# Values estimated by a neural network for possibly hypothetical materials (not calculations)

tetragonal Ru<sub>2</sub>ScAs<sub>2</sub> in I4/mmm, tetragonal by ML-r²SCAN -> smallest principal plasma frequency 3.52 eV
La2SrAl3 in R-3m by ML-r²SCAN -> smallest principal plasma frequency 2.91 eV